Surrogate-model predictions

When Fm-3m ZrN(100) on Pna21 ZnSiN2(010) is calculated with surrogate r2SCAN+rVV10 (remark: this method failed a lab check: work of separation), the work of separation is 1.8 J/m².
We ran surrogate r2SCAN+rVV10 on TaSi2(10-11) with a TiAl3(101) overlayer and found that its work of separation is 3.24 J/m².
When NbAs(101) with a NbRu(101) overlayer is calculated with surrogate r2SCAN+rVV10, the work of separation is 3.75 J/m².
We ran surrogate r2SCAN+rVV10 on La(111) on a CoSi2(111) (fluorite structure) substrate (remark: this method has passed no lab check, and failed one on pairs that react) and found that its work of separation is 3.49 J/m².
When CdZnTe2(112) [zincblende (110)] with a Ti8C5(01-12) overlayer is calculated with surrogate r2SCAN+rVV10 (remark: this method failed a lab check: work of separation), the work of separation is 1.46 J/m².
We ran surrogate r2SCAN+rVV10 on monoclinic MoO2(010) with a HfIr3(111) overlayer and found that its work of separation is 2.98 J/m².
We ran surrogate r2SCAN+rVV10 on BeS(111)B with an AcH2(111) overlayer (remark: this method failed a lab check: work of separation) and found that its work of separation is 1.06 J/m².
We ran surrogate r2SCAN+rVV10 on Ag3Sn(001) with a HoS(100) overlayer and found that its work of separation is 1.26 J/m².
When Hf(0001) on CaMoO4(112) (scheelite structure) is calculated with surrogate r2SCAN+rVV10 (remark: this method failed a lab check: a work of adhesion's change between two substrates), the work of separation is 2.97 J/m².
When Bi2O2Se(101) with a Mg2Si(111) overlayer is calculated with surrogate r2SCAN+rVV10, the work of separation is 1.19 J/m².
When NaI(100) with an InAs(100) overlayer is calculated with surrogate r2SCAN+rVV10, the work of separation is 0.44 J/m².
We ran surrogate r2SCAN+rVV10 on Rh(111) on Sr-ended SrSnO3(010) (orthorhombic perovskite structure) (remark: this method failed a lab check: a work of adhesion's change between two substrates) and found that its work of separation is 1.1 J/m².